Machine-learning estimates

ML-r2SCAN run on (001) BaNi2Ge2 surface (space group C2/m) finished: WF = 1.5 eV
ML-r2SCAN run on EuZnSi (space group P63/mmc), (0001) surface finished: WF = 2.0 eV
ML-r2SCAN+rVV10 run on (110) Ca3Sb8In3 surface (space group Immm) finished: WF = 4.1 eV
ML-r2SCAN run on (11-20) K6AgGe2 surface (space group R-3m) finished: WF = 1.9 eV
ML-r2SCAN run on (103) Pd9Zn10 surface (space group Immm) finished: WF = 4.5 eV
ML-PBEsol run on TlNi4O4 (space group I4/m), (112) surface finished: WF = 4.5 eV
ML-r2SCAN run on (001) Se3Pd6Sn2Ge4 surface (space group Fmmm) finished: WF = 4.8 eV
ML-r2SCAN run on (110) FeSi surface (space group Pm-3m) finished: WF = 4.9 eV